Estimates, from a fitted model

Table. ML-estimated electron work function [eV].
CuInON, 4.8
Nd2O (R-3m, #166), 2.9
Ni2H6C6N9Cl (Pnma), 5.4
F, 6.5
SrTi0.99Ta0.01O3, 4.4
CeSn, 3.4
Si0.96Pd0.04, 4.7
Er0.95Sc0.05, 3.2
Li2MgSi3O8, 4.8
ITeBr, 5.0
La2Pt2S5 (P42/m, #84), 4.8
Ce0.89Nd0.11B6, 2.6
MgB0.95C1.05, 3.3
SnAs2S6, 5.1
Sr2PCl, 3.3
Ti2O (dititanium monoxide), 4.0
Mn0.9Sr0.1Te2, 4.4
ZrS1.25Se0.75, 5.3
Cu11K3S16, 4.5
Mn3CoPt15, 5.3
Nb5Sn3, 4.2
Gd0.6Os0.4Ge6, 4.5
Zn2H12C8O3, 5.0
BaCa3O, 2.8